VMg2Ni2 (space group P-3m1)
functional: ML-r²SCAN
r.m.s. Fermi speed: 3.74 ×10⁵ m/s

NiPd$_{2}$Fe (space group R$\bar{3}$m, no. 166)
functional: ML-r²SCAN
r.m.s. Fermi speed: 5.01 ×10⁵ m/s

Cd$_{3}$Co$_{8}$Sn$_{24}$RuS$_{32}$ (space group Pmm2, no. 25)
functional: ML-r²SCAN
r.m.s. Fermi speed: 2.28 ×10⁵ m/s

Ti3Co7Pd2 (space group R-3m)
functional: ML-r²SCAN
r.m.s. Fermi speed: 2.33 ×10⁵ m/s